# Machine-learning estimates for materials that may not exist (not simulated directly)

crystal, space group, system, method, remark, result
Cu8Hg3RhSi4Te8Se8, "C2, No. 5", -, ML-r2SCAN+rVV10, -, bulk modulus 63 GPa
InTi2Se4, "Fd-3m, No. 227", Mn-on-Ti substitution, ML-r2SCAN+rVV10 with HSE06 band edges, further charges may be stable, (0/+1) defect level above the top of the valence band 0.46 eV
amorphous Si68B16Y9Al7 oxynitride with 25% N, -, -, ML-r2SCAN with HSE06's shift, a learned potential made the glass; this method failed a lab check, predicted optical band gap E_g from the Tauc plot 5.37 eV
β-Al0.5Ga1.5O3/β-Al1.25In0.5Ga0.25O3 on β-Al0.5In0.25Ga1.25O3(010), -, -, an ML model of a dielectric-dependent hybrid + spin-orbit coupling, this method failed a lab check, valence-band edge of β-Al0.5Ga1.5O3 above that of β-Al1.25In0.5Ga0.25O3 0.23 eV
melt-quenched amorphous Si0.9Mg0.1OxNy (N/(N+O) = 0.24), -, -, ML-r2SCAN, a learned potential made the glass, static dielectric constant 5.46
KLiTe(100), "P4/nmm, No. 129", from the bulk band edges, ML-r2SCAN+rVV10, -, ionization energy 4.31 eV
melt-quenched amorphous Si0.62Mg0.24Sr0.14O1.62, -, -, ML-r2SCAN, a learned potential made the glass, energy of formation per atom -3.00 eV/atom
Fe2IrSi, "F-43m, No. 216", "neutral Fe vacancy defect, Fe-rich", ML-r2SCAN, -, formation enthalpy 0.19 eV
Na3Y2AcS6, C2/m, -, ML-r2SCAN, -, "isotropic average of the lattice thermal conductivity tensor at 300 K without isotopic disorder (phonon Boltzmann equation, r2SCAN meta-GGA) 2.30 W/m·K"
melt-quenched amorphous Ge28S15Si6Te51, -, -, ML-r2SCAN+D3, a learned potential made the glass, predicted band gap excluding tail states 1.11 eV
Sr2SeF2, "I4/mmm, No. 139", -, ML-r2SCAN+rVV10, -, predicted VBM–CBM gap 3.37 eV
BaSrY2S5, P21/m, -, ML-r2SCAN, without LO-TO splitting, top zone-centre optical mode 335 cm⁻¹
MgTiN2, "I-42d, No. 122", -, ML-r2SCAN, -, static ε_r 12.1
NbIr(100) on UO3(110), -, -, ML-r2SCAN+rVV10 with HSE06 band edges, this method failed a lab check, electron Schottky barrier 0.33 eV
amorphous Sb85Al15 oxynitride with 18% N, -, -, ML-r2SCAN, a learned potential made the glass, energy of formation per atom -1.61 eV/atom
Ca21Y3Ag4Pd4, "I4/mmm, No. 139", -, ML-r2SCAN, -, Drude plasma energy ħΩ_p 1.95 eV
Sm2B2Ge3, C2/m, (001) surface, an ML model of the study of adsorption in HSE06+D4 (starting from r2SCAN's structures), -, E_ads(H) from HSE06+D4 -0.40 eV
"GaAs/In0.9375Al0.0625As0.875P0.125, strained to InP (110)", -, -, ML-HSE06 + spin-orbit coupling, this method failed a lab check, valence-band edge of GaAs above that of In0.9375Al0.0625As0.875P0.125 0.05 eV
Gd3Cu3Sb4, "I-43d, No. 220", Cu antisite on the Gd site, ML-DD-RSH-CAM, further charges may be stable, (-1/0) defect level above the top of the valence band 0.01 eV
CeO2(110)/BeSe(110) stack, -, -, ML-r2SCAN+rVV10 with HSE06 band edges, -, valence-band edge of CeO2 above that of BeSe -2.25 eV
"crystalline Ta3IrC4/amorphous HfO2 interface, with 4.5 interfacial O atoms per nm²", -, -, ML-r2SCAN, a learned potential made the glass, rigid work of separation 3.41 J/m^2
Nb12CrGa5C6, "P-62m, No. 189", -, ML-r2SCAN, -, formation energy from the elements -0.53 eV/atom
Hf2Cu on AlAs(110), -, -, ML-r2SCAN, -, areal energy density of the interface 0.42 J/m^2
RbK2LaF6(10-14), "R3, No. 146", from the bulk band edges, ML-HSE06, -, ionization energy 8.33 eV